ML estimates for possibly hypothetical materials

ML-HSE06 run on BaNi6As2 (P4/mmm, no. 123) finished: predicted band gap = 0.0 eV
ML-r2SCAN+rVV10 run on Zr(0001) on top of LiYF4(112) (scheelite structure) (remark: this method failed a lab check) finished: work of separation W_sep = 1.0 J m-2
ML-r2SCAN+rVV10 run on Al4Po3Se3 (P21/m, no. 11) finished: shear modulus G = 13 GPa
ML-r2SCAN+rVV10 run on amorphous Sb21Nb47S32 (remark: a learned potential made the glass) finished: E_form = -0.5 eV atom⁻¹